These calculated values have been blurred a little, so none is exact

With approximate HSE06, we obtain for a complex of a vacancy on the O sublattice and an empty Hf lattice site at nearest-neighbour separation in HfZrO4 in Pc (an ordered alloy) (remark: v_Hf–v_O(-4) may not be converged; v_Hf–v_O(-6) may not be converged) a ε(-4/-6) above the valence band maximum of 5.53 eV. Calculations on the Au_Si substitutional defect paired with Ge substituting for Si at nearest-neighbour distance in silicon with approximate HSE06 (remark: at or just beyond a band edge in HSE06) yield a -1/-2 thermodynamic level (from VBM) of 1.5 eV.